1. Li$_{2}$MnI$_{5}$ [Cm]: ML-r2SCAN+U+rVV10 electron effective mass 1.23 electron masses
2. LiPO3NH3 [R3]: ML-r2SCAN meta-GGA electron effective mass 0.57 electron masses
3. Ag$_{3}$VO$_{4}$ [I4]: ML-HSE06 hybrid DFT electronic permittivity 5.14
4. Ba4CuInS6 [P21/c]: ML-r2SCAN+rVV10 bulk modulus 46.1 GPa
5. Sc$_{3}$Si$_{2}$Ag$_{3}$ [P-62m]: ML-r2SCAN meta-GGA plasma frequency 3.07 eV
6. Mg$_{2}$ZrO$_{4}$ [P4$_{3}$22]: ML-r2SCAN meta-GGA hole mass 4.9 m_e
7. (111) Li$_{3}$VSe$_{4}$ surface [P-43m]: ML-r2SCAN+rVV10 ionization energy 5.24 eV
8. Mn$_{4}$VGaCoO$_{10}$ [P4$_{1}$22]: ML-DD-RSH-CAM estimated band gap 2.43 eV
9. interface of PbTiO$_{3}$ with LaLuO$_{3}$ on PbHf$_{0.25}$Ti$_{0.75}$O$_{3}$(001): an ML model of a dielectric-dependent hybrid + spin-orbit coupling (remark: this method failed a lab check) electron barrier from the first layer into the second 3.66 eV
10. B2 PrMg (100) on a cubic PrB$_{6}$ (111) substrate: ML-r2SCAN+rVV10 (remark: this method failed a lab check) work of separation 1.99 J/m²
11. amorphous La39Al22Zr20Fe19 oxide: ML-r2SCAN+rVV10 (remark: a learned potential made the glass) Young's modulus 98 GPa
12. interface of β-Al$_{0.25}$In$_{0.25}$Ga$_{1.5}$O$_{3}$ with β-Al$_{1.25}$Ga$_{0.75}$O$_{3}$ on β-Ga$_{2}$O$_{3}$(010): an ML model of a dielectric-dependent hybrid + spin-orbit coupling (remark: this method failed a lab check) electron barrier from the first layer into the second 1.29 eV
13. interface of KTa$_{0.25}$Nb$_{0.75}$O$_{3}$ with SrZr$_{0.25}$Sn$_{0.75}$O$_{3}$ on PbSnO$_{3}$(001): an ML model of a dielectric-dependent hybrid + spin-orbit coupling (remark: this method failed a lab check) electron barrier from the first layer into the second 1.72 eV
14. PdRu$_{3}$In [Cmcm]: ML-HSE06 hybrid DFT estimated band gap 0.00 eV
15. Fm-3m NiO(100) on I4/mmm KrF2(101): ML-r2SCAN+rVV10 (remark: this method failed a lab check) work of separation 0.91 J/m²
16. WSeS [Pnma], (100) surface: ML-r2SCAN+D4 ionization energy 5.37 eV
17. Ba$_{7}$H$_{12}$Cl$_{2}$ [P-6]: ML-r2SCAN meta-GGA shear modulus 21.0 GPa
18. Ba2NiWO6 [I4/m], (130) surface: ML-r2SCAN meta-GGA ionization energy 4.74 eV
19. Y$_{3}$Cu$_{2}$In$_{4}$ [C2/m]: ML-r2SCAN meta-GGA plasma frequency 3.43 eV
20. interface of ZnO with Al$_{0.125}$Ga$_{0.875}$N on ZnO(10−10): ML-HSE06 + spin-orbit coupling (remark: this method failed a lab check) hole barrier from the first layer into the second 0.07 eV
21. monolayer PtTe2 on NiSi2(110): ML-r2SCAN+rVV10 unrelaxed work of separation 0.65 J/m²
22. TiSi$_{35}$C$_{36}$ [P3m1]: ML-r2SCAN meta-GGA bulk modulus 226 GPa
23. (001) TiZn$_{3}$ surface [P2$_{1}$/m]: ML-RPBE adsorption energy of CO by RPBE -0.61 eV
24. LaNdV2O8 [I41/amd]: ML-r2SCAN meta-GGA bulk modulus 123 GPa